Estimates, from a fitted model

# ML-estimated bulk modulus K [GPa]; ML-estimated Debye temperature [K]
In1 K6 Sb3, 17.4, 164
DyFe0.9Al2.1 (space group P63/mmc, #194), 96, 358
Er1 Mn3 Rh1, 109, 319
Ca5 O14 V3, 72, 452
Cs3TiO3, 29.4, 177
Ce1 Ni4, 142, 322
Ir3 Mn2 O8, 194, 367
Cs2SeI6, 12.3, 103
ordered SnTe<sub>0.25</sub>Se<sub>0.75</sub>, 38.7, 195
O4 Te1 Zn1, 162, 474
TmSi8Au4, 125, 323
Al2 F7 K1 (space group Cmmm, #65), 72, 537
Ni<sub>2</sub>Si<sub>0.9</sub>Ge<sub>0.1</sub>O<sub>4</sub>, 199, 660
Sr2CdSi2O7, 100, 444
Cd1 O8 Pb2 Sb2, 101, 309
Ag1 As3 Si2, 75, 277
yttrium difluoride, 85, 386
LiS3, 20.1, 289
Mo6 S21 Si1 Tm2 W2, 66, 310
Fe2 Ir2 O7, 252, 456
Ni3 S1, 152, 352
Mg2 Mn1 O6 W1, 154, 491